compound & space group & case & method & remark & result \\
\hline
YRh$_{2}$ deposited on AlGaAs$_{2}$(001) & - & - & ML-r2SCAN & - & γ$_{int}$ 0.13 J/m2 \\
AlInN$_{2}$(100) [wurtzite (11-20)] with a SrO(100) overlayer & - & - & ML-r²SCAN+rVV10 & this method failed a lab check & ideal work of separation (W$_{sep}$) 1.53 J/m2 \\
Rh3Au on amorphous ZrO2 & - & - & ML-r2SCAN & a learned potential made the glass & ideal work of separation with unrelaxed surfaces 1.21 J/m2 \\
amorphous gallium-silicon-selenium (5 at.% Ga, 11 at.% Si and 84 at.% Se) & - & - & ML-r²SCAN+D3 & a learned potential made the glass & formation energy per atom -0.14 eV atom⁻¹ \\
PbCa$_{5}$Na$_{2}$O$_{8}$ & #65 & (100) surface plane & an ML model of the study of adsorption in HSE06 (starting from r²SCAN's structures) & - & H adsorption energy (HSE06) -1.08 eV \\
La$_{9}$Y$_{3}$Te$_{2}$P$_{6}$Se$_{4}$ & #119 & - & ML-r2SCAN & - & free-carrier plasma frequency 3.30 eV \\
amorphous Si$_{33.4}$Y$_{3.7}$O$_{44}$N$_{18.9}$ & - & - & ML-r2SCAN & a learned potential made the glass & predicted bandgap with tail states 3.62 eV \\
Cu$_{3}$Te & #139 & (111) surface plane & an ML model of the study of adsorption in HSE06+D4 (starting from r²SCAN's structures) & - & ΔE$_{ads}$ of S (HSE06-D4) -0.42 eV \\
BaSnO$_{3}$(100) with a ZrMo$_{2}$(100) overlayer & - & - & ML-r²SCAN+rVV10 & this method failed a lab check & ideal work of separation (W$_{sep}$) 3.90 J/m2 \\
SiO$_{2}$/HfO$_{2}$ (amorphous, oxide dipole layer with Ti/U = 75/25) & - & - & ML-r2SCAN & a learned potential made the glass; this method failed a lab check; the HfO2 is largely crystalline & threshold voltage shift ΔV$_{th}$ -0.181 V \\
Be$_{3}$Ga$_{2}$Cu$_{6}$Si$_{2}$Ge$_{3}$Se$_{18}$ & #121 & - & ML-r2SCAN & - & r2SCAN electronic dielectric constant 9.6 \\
monolayer PbI2 on graphite & - & - & ML-r²SCAN+rVV10 & - & work of separation without relaxation 0.21 J/m2 \\
amorphous Ga/Hf-doped SnO$_{2}$ (10 cation % Ga and 5 cation % Hf) & - & - & ML-r²SCAN+rVV10 & a learned potential made the glass & formation energy per atom -1.85 eV atom⁻¹ \\
TiN(100)–1L HfSe$_{2}$ interface & - & - & ML-r²SCAN+rVV10 with HSE06 band edges & this method failed a lab check & n-type SBH 0.14 eV \\
amorphous Hf$_{24.3}$Al$_{4.6}$Mg$_{4.2}$Nb$_{2.1}$O$_{64.9}$ & - & - & ML-r²SCAN+rVV10 & a learned potential made the glass & formation energy per atom -3.55 eV atom⁻¹ \\
amorphous Sr-doped SiO$_{2}$ (12 cation % Sr) & - & - & an ML model of a learned potential & - & dens. 2.48 g/cm3 \\
amorphous Si$_{27}$B$_{9.5}$O$_{54}$N$_{9.5}$ & - & - & ML-r²SCAN+rVV10 & a learned potential made the glass & dens. 2.21 g/cm3 \\
YPtSb(110)/MoSe$_{2}$(0001) heterojunction & - & - & ML-r²SCAN+rVV10 with HSE06 band edges & - & valence band discontinuity ΔE$_{v}$ (positive if higher in YPtSb) 1.18 eV \\
BaLu2O4 & Pnma & Mg on Lu's site, in the growth that favours it most & ML-r²SCAN with HSE06 band edges & further charges may be stable & defect formation enthalpy with the Fermi energy at midgap 0.22 eV \\
BeAlSiSnTe$_{5}$ & #4 & - & ML-r²SCAN and r²SCAN+rVV10 & - & total (electronic + ionic) dielectric constant 15.8 \\
NiCo$_{3}$N$_{2}$ & #1 & (101) surface plane & an ML model of the study of adsorption in HSE06 (starting from r²SCAN's structures) & - & CO adsorption energy (HSE06) -1.62 eV \\
tantalum-niobium-silicon glass (57 at.% Ta, 11 at.% Nb and 32 at.% Si) & - & - & ML-r2SCAN & a learned potential made the glass & dens. 12.27 g/cm3 \\
Mg$_{5}$TiZn$_{6}$ & #8 & - & ML-r2SCAN & - & free-carrier plasma frequency 3.80 eV \\
Sc$_{4}$Ga$_{4}$Ag$_{2}$Ir$_{2}$Pd & #123 & - & ML-r2SCAN & - & formation energy -0.72 eV atom⁻¹ \\
Cs$_{6}$PbSe$_{4}$ & #186 & (11$\bar{2}$0) surface plane, from the bulk band edges & ML-HSE06 & - & ionization potential 2.95 eV \\
hydrogen in rhodium at 500 K & - & - & ML-r2SCAN & - & GB segregation free energy -0.39 eV \\
CoSi$_{3}$P$_{3}$ & #8 & substitutional Pt on the Co site (Pt$_\text{Co}$) & ML-r²SCAN+rVV10 with HSE06 band edges & further charges may be stable & transition level ε(+/0) measured from the VBM 1.10 eV \\
film of Rh(001) on NaTaO$_{3}$(001) & - & - & ML-r²SCAN+rVV10 with HSE06 band edges & - & n-type SBH 0.75 eV \\
P-3m1 NiTe2(0001) on I-42d MgGeP2(110) & - & - & ML-r²SCAN+rVV10 with HSE06 band edges & this method failed a lab check & n-type SBH 1.01 eV \\
film of Au(111) on Y$_{2}$Si$_{2}$O$_{7}$(110) & - & - & ML-r²SCAN+rVV10 with HSE06 band edges & - & n-type SBH 3.41 eV \\
MgY$_{2}$Se$_{2}$S$_{2}$ & #166 & (0001) surface plane, from the bulk band edges & ML-r²SCAN+rVV10 & - & ionization potential 6.85 eV \\
Rb$_{2}$LiAmBr$_{6}$ & #225 & - & ML-HSE06 & - & predicted electronic band gap 2.38 eV \\